1. cubic BaZrO₃(110)/orthorhombic LaInO₃(100) heterostructure: ML-r²SCAN+rVV10 with HSE06 band edges valence-band offset (film minus the substrate) -0.20 eV
2. Si in Fd3̄m, Se_Si defect: ML-r²SCAN with HSE06 band edges (remark: further charges may be stable) (0/+) level relative to the valence band maximum 0.85 eV
3. Cu2(NO3)4·5H2O in C2/c: ML-r²SCAN+U, with HSE06's ε∞ εs 5.16
4. FeRh₂Cu in Pmma, (100) face: ML-r2SCAN surface energy σ 2.11 J/m2
5. GaP0.875Sb0.125/Al0.875Ga0.125As on In0.375Al0.3125Ga0.3125As(001): ML-HSE06 with spin–orbit coupling (remark: this method failed a lab check) valence-band offset (first layer minus the second layer) 0.47 eV
6. Ag2ZnSiS4 in I-42m, (102) surface: ML-r2SCAN ionization potential 5.88 eV
7. SrLi₂SiSnS₆ in P4/nmm, (112) face, from the bulk band edges: ML-r2SCAN ionization potential 6.36 eV
8. Y impurity in Ti at T = 550 K: ML-r2SCAN ΔG_seg at grain boundaries -0.27 eV